Al$_{0.625}$Ga$_{0.375}$N/In$_{0.125}$Al$_{0.125}$Ga$_{0.75}$N heterojunction, (0001) orientation, at the in-plane lattice constant of GaN; ML-HSE06+SOC (remark: this method failed a lab check); CBM of In$_{0.125}$Al$_{0.125}$Ga$_{0.75}$N relative to Al$_{0.625}$Ga$_{0.375}$N: -0.96 eV
GaAs$_{0.375}$Sb$_{0.625}$/Zn$_{0.25}$Mg$_{0.75}$Se$_{0.75}$Te$_{0.25}$ heterojunction, (001) orientation, at the in-plane lattice constant of GaAs; ML-HSE06+SOC (remark: this method failed a lab check); CBM of Zn$_{0.25}$Mg$_{0.75}$Se$_{0.75}$Te$_{0.25}$ relative to GaAs$_{0.375}$Sb$_{0.625}$: 0.09 eV
GaN/Mg$_{0.1875}$Cd$_{0.0625}$Zn$_{0.75}$O heterojunction, (0001) orientation, at the in-plane lattice constant of ZnO; ML-HSE06+SOC (remark: this method failed a lab check); CBM of Mg$_{0.1875}$Cd$_{0.0625}$Zn$_{0.75}$O relative to GaN: -0.24 eV
GaAs$_{0.4375}$Sb$_{0.5625}$/AlAs heterojunction, (001) orientation, at the in-plane lattice constant of In$_{0.75}$Al$_{0.25}$As; ML-HSE06+SOC (remark: this method failed a lab check); CBM of AlAs relative to GaAs$_{0.4375}$Sb$_{0.5625}$: 0.16 eV
In$_{0.25}$Ga$_{0.75}$As$_{0.6875}$Sb$_{0.3125}$/Al$_{0.1875}$Ga$_{0.8125}$As$_{0.8125}$Sb$_{0.1875}$ heterojunction, (001) orientation, at the in-plane lattice constant of InP; ML-HSE06+SOC (remark: this method failed a lab check); CBM of Al$_{0.1875}$Ga$_{0.8125}$As$_{0.8125}$Sb$_{0.1875}$ relative to In$_{0.25}$Ga$_{0.75}$As$_{0.6875}$Sb$_{0.3125}$: 0.20 eV
In0.75Al0.25As0.375Sb0.625/Cd0.3125Mg0.6875S on In0.25Al0.75Sb(110); ML-HSE06+SOC (remark: this method failed a lab check); CBM of Cd$_{0.3125}$Mg$_{0.6875}$S relative to In$_{0.75}$Al$_{0.25}$As$_{0.375}$Sb$_{0.625}$: 0.03 eV
Al$_{0.8125}$Ga$_{0.1875}$As/In$_{0.9375}$Al$_{0.0625}$P heterojunction, (110) orientation, at the in-plane lattice constant of In$_{0.9375}$Al$_{0.0625}$P; ML-HSE06+SOC (remark: this method failed a lab check); CBM of In$_{0.9375}$Al$_{0.0625}$P relative to Al$_{0.8125}$Ga$_{0.1875}$As: -0.38 eV
In$_{0.1875}$Al$_{0.3125}$Ga$_{0.5}$As/In$_{0.875}$Ga$_{0.125}$P heterojunction, (110) orientation, at the in-plane lattice constant of InP; ML-HSE06+SOC (remark: this method failed a lab check); CBM of In$_{0.875}$Ga$_{0.125}$P relative to In$_{0.1875}$Al$_{0.3125}$Ga$_{0.5}$As: -0.04 eV
AlAs$_{0.9375}$Sb$_{0.0625}$/In$_{0.5625}$Al$_{0.4375}$P heterojunction, (001) orientation, at the in-plane lattice constant of GaAs; ML-HSE06+SOC (remark: this method failed a lab check); CBM of In$_{0.5625}$Al$_{0.4375}$P relative to AlAs$_{0.9375}$Sb$_{0.0625}$: 0.09 eV
In$_{0.0625}$Al$_{0.25}$Ga$_{0.6875}$As/In$_{0.4375}$Ga$_{0.5625}$As$_{0.5}$P$_{0.5}$ heterojunction, (001) orientation, at the in-plane lattice constant of GaAs; ML-HSE06+SOC (remark: this method failed a lab check); CBM of In$_{0.4375}$Ga$_{0.5625}$As$_{0.5}$P$_{0.5}$ relative to In$_{0.0625}$Al$_{0.25}$Ga$_{0.6875}$As: -0.21 eV
In0.4375Ga0.5625As/Al0.375Ga0.625Sb on GaSb(001); ML-HSE06+SOC (remark: this method failed a lab check); CBM of Al$_{0.375}$Ga$_{0.625}$Sb relative to In$_{0.4375}$Ga$_{0.5625}$As: 1.15 eV
In0.1875Al0.25Ga0.5625As/In0.5Al0.5As0.625P0.375 on Al0.9375Ga0.0625As(001); ML-HSE06+SOC (remark: this method failed a lab check); CBM of In$_{0.5}$Al$_{0.5}$As$_{0.625}$P$_{0.375}$ relative to In$_{0.1875}$Al$_{0.25}$Ga$_{0.5625}$As: 0.17 eV